(101)-oriented Sn₂OS surface (#122), from the bulk band edges | ML-r2SCAN meta-GGA | ionization potential: 4.73 eV
SrY2O4 (Pnma), N on O's site | ML-HSE06 hybrid DFT (remark: further charges may be stable) | transition level above valence band (0/-1): 2.12 eV
Sr₂Pr₃Nb₃O₁₄ (#5) | ML-r2SCAN meta-GGA | formation energy: -3.38 eV/atom
monazite-type lanthanum phosphate (010)/CuZn(110) interface | ML-r2SCAN+rVV10 (remark: this method failed a lab check) | work of separation: 0.51 J/m²
V-terminated A15-type trivanadium silicide (001)/nickel(001) interface | ML-r2SCAN+rVV10 (remark: this method failed a lab check) | work of separation: 4.87 J/m²
MoZn₆ (#225) | ML-r2SCAN meta-GGA | estimated band gap: 0.00 eV
YGeTaO₆ (#19) | ML-HSE06 hybrid DFT | electronic permittivity: 3.97
BaHf₂ZnNi₂O₈ (#2) | ML-r2SCAN+U | hole mass: 2.59 m_e
TlOsO₃ (#148) | ML-r2SCAN+rVV10 | shear modulus: 20.3 GPa
α-BaCu₂Se₂, copper on the barium site, in the growth limit that most favours this defect | ML-r2SCAN with HSE06 band edges (remark: further charges may be stable) | formation energy with Fermi level in mid gap: 0.23 eV
hexagonal zinc(0001)/tetragonal copper zinc germanium selenide (101) | ML-r2SCAN+rVV10 with HSE06 band edges (remark: this method failed a lab check) | electron barrier: 0.15 eV
amorphous Se₀.₆₄P₀.₃₆ | ML-r2SCAN+rVV10 (remark: a learned potential made the glass) | density: 3.72 g/cm³